Properties predicted by machine learning for real and hypothetical materials

Calculations on an a-Sc<sub>0.7</sub>Mg<sub>0.3</sub>O<sub>1.35</sub> gate dielectric on InGaAs<sub>2</sub> with ML-r2SCAN with hybrid band edges (remark: a learned potential made the glass; this method failed a lab check) yield an electron barrier of 2.82 eV.